Estimates for ideal, clean interfaces

RuTe2(110) covered by hexagonal La(0001) by ML-r2SCAN+rVV10 (remark: this method failed a lab check: work of separation) → work of separation 2.75 J/m²
InGaSb2(112) [zincblende (110)] covered by YF3(010) by ML-r2SCAN+rVV10 → work of separation 0.3 J/m²
ZrSi2(001) covered by VN(100) by ML-r2SCAN+rVV10 → work of separation 1.77 J/m²
Ni(001) coating on TiAl-terminated antiperovskite-structured Ti3AlN(111) by ML-r2SCAN+rVV10 (remark: this method has passed no lab check, and failed one on pairs that react) → work of separation 5.14 J/m²